{"formula": "Zr6Pd2Ga", "sg": "P-62m", "xc": "ML-DFT (r2SCAN)", "lowest plasma frequency ω_p [eV]": 1.90}
{"formula": "Mg6Fe2Ag", "sg": "P-3m1", "xc": "ML-DFT (r2SCAN)", "lowest plasma frequency ω_p [eV]": 3.54}
{"formula": "La2CoIr3Ge4", "sg": "P-4m2", "xc": "ML-DFT (r2SCAN)", "lowest plasma frequency ω_p [eV]": 1.61}
{"formula": "La4Mg4ScCoNi", "sg": "Pmc21", "xc": "ML-DFT (r2SCAN)", "lowest plasma frequency ω_p [eV]": 1.76}
{"formula": "SrAg3In2", "sg": "C2/m", "xc": "ML-DFT (r2SCAN)", "lowest plasma frequency ω_p [eV]": 3.00}
{"formula": "La13Ni4Sn3Ir5", "sg": "P3m1", "xc": "ML-DFT (r2SCAN)", "lowest plasma frequency ω_p [eV]": 1.28}
{"formula": "KAg3Cl6", "sg": "Cmmm", "xc": "ML-r²SCAN+rVV10", "lowest plasma frequency ω_p [eV]": 0.53}
{"formula": "YTi4Ru5", "sg": "P4/mmm", "xc": "ML-DFT (r2SCAN)", "lowest plasma frequency ω_p [eV]": 3.42}